Approximate values from a learned model (not first-principles results)

ML-DFT-r2SCAN gives non-crystalline B₃₁.₈Y₁₀.₉Mg₂.₇O₃₀N₂₄.₅ (remark: a learned potential made the glass) a low-frequency dielectric constant of 9.4.

ML-DFT-r2SCAN gives non-crystalline Si₂₁.₄Li₁₅.₅B₅O₅₈.₁ (remark: a learned potential made the glass) a low-frequency dielectric constant of 5.44.

ML-DFT-r2SCAN predicts that non-crystalline Si₁₃.₆Ta₁₀.₄Ti₇.₆O₆₈.₄ (remark: a learned potential made the glass) has a low-frequency dielectric constant of 10.4.

ML-DFT-r2SCAN predicts that non-crystalline Si₂₁.₇In₁₃.₉O₆₄.₃ (remark: a learned potential made the glass) has a low-frequency dielectric constant of 7.7.

ML-DFT-r2SCAN predicts that amorphous As51Ge24Se25 (remark: a learned potential made the glass) has a low-frequency dielectric constant of 15.1.

ML-DFT-r2SCAN predicts that non-crystalline zirconium-gallium-antimony-selenium (29 at.% Zr, 18 at.% Ga, 32 at.% Sb and 21 at.% Se) (remark: a learned potential made the glass) has a low-frequency dielectric constant of 23.8.

ML-DFT-r2SCAN predicts that non-crystalline bismuth-germanium-selenium (65 at.% Bi, 19 at.% Ge and 16 at.% Se) (remark: a learned potential made the glass) has a low-frequency dielectric constant of 35.1.

ML-DFT-r2SCAN predicts that non-crystalline germanium-antimony-sulfur (29 at.% Ge, 25 at.% Sb and 46 at.% S) (remark: a learned potential made the glass) has a low-frequency dielectric constant of 19.3.

ML-DFT-r2SCAN gives non-crystalline Zn₂₈.₂Si₁₄.₅O₅₇.₃ (remark: a learned potential made the glass) a low-frequency dielectric constant of 9.0.

ML-DFT-r2SCAN predicts that non-crystalline Zn₁₇Mg₁₂.₄In₉.₆Ga₆.₉O₅₄.₁ (remark: a learned potential made the glass) has a low-frequency dielectric constant of 12.5.

ML-DFT-r2SCAN predicts that non-crystalline bismuth-antimony-tellurium (35 at.% Bi, 23 at.% Sb and 42 at.% Te) (remark: a learned potential made the glass) has a low-frequency dielectric constant of 41.8.

ML-DFT-r2SCAN predicts that non-crystalline Si₂₅.₉Al₅.₆Li₅.₆O₆₃ (remark: a learned potential made the glass) has a low-frequency dielectric constant of 4.84.

ML-DFT-r2SCAN predicts that non-crystalline Si₂₄B₁₈.₁O₂₃.₁N₃₄.₇ (remark: a learned potential made the glass) has a low-frequency dielectric constant of 5.67.

ML-DFT-r2SCAN predicts that amorphous Hf89B11 oxynitride with 46% N (remark: a learned potential made the glass) has a low-frequency dielectric constant of 22.9.

ML-DFT-r2SCAN gives non-crystalline B₃₁.₇Ti₆.₃Mg₂.₁Si₁.₇O₄₃.₇N₁₄.₆ (remark: a learned potential made the glass) a low-frequency dielectric constant of 6.46.

ML-DFT-r2SCAN predicts that non-crystalline Ta₂₁.₅Al₈Si₆.₉O₃₁.₈N₃₁.₈ (remark: a learned potential made the glass) has a low-frequency dielectric constant of 17.3.

ML-DFT-r2SCAN predicts that non-crystalline Zr₁₈.₃Ge₁₂.₂Bi₃.₄O₆₆.₁ (remark: a learned potential made the glass) has a low-frequency dielectric constant of 16.7.

ML-DFT-r2SCAN predicts that amorphous Te23Ge9Se63S5 (remark: a learned potential made the glass) has a low-frequency dielectric constant of 13.9.

ML-DFT-r2SCAN gives amorphous Si63Hf24B13 oxynitride with 69% N (remark: a learned potential made the glass) a low-frequency dielectric constant of 10.4.

ML-DFT-r2SCAN predicts that non-crystalline Hf₁₇Zr₉.₇Te₆.₇O₆₆.₇ (remark: a learned potential made the glass) has a low-frequency dielectric constant of 19.3.

ML-DFT-r2SCAN predicts that non-crystalline Si₂₆.₅Y₃.₄B₃.₁Zr₁.₄O₆₅.₆ (remark: a learned potential made the glass) has a low-frequency dielectric constant of 5.11.

ML-DFT-r2SCAN predicts that amorphous In45Ga35Zn20 oxide (remark: a learned potential made the glass) has a low-frequency dielectric constant of 14.1.

ML-DFT-r2SCAN predicts that amorphous Sb54Hf36W10 oxide (remark: a learned potential made the glass) has a low-frequency dielectric constant of 15.2.

ML-DFT-r2SCAN gives non-crystalline aluminum-arsenic-selenium-sulfur (22 at.% Al, 53 at.% As, 17 at.% Se and 8 at.% S) (remark: a learned potential made the glass) a low-frequency dielectric constant of 12.4.